crystal  space group  theory  modulus of rigidity [GPa]
NaBe5N4 (sodium beryllium nitride)  R3m  ML-r²SCAN+rVV10  99
PbSr3SnTe (lead strontium tin telluride)  Pmn21  ML-r²SCAN+rVV10  19.7
ScRh4Pd3  I4/mmm  ML-LDA  100
La4Sc3Hf  P3  ML-r2SCAN  20.4
MgHf2Nb  P4/mmm  ML-r2SCAN  39.0
Re3B4  Cmcm  ML-r2SCAN  244
Pb3Y8Bi5Te24 (lead yttrium bismuth telluride)  Cm  ML-r²SCAN+rVV10  13.2
Pd9Pt3Au2Cl4 (palladium platinum gold chloride)  P-6m2  ML-r2SCAN  21.1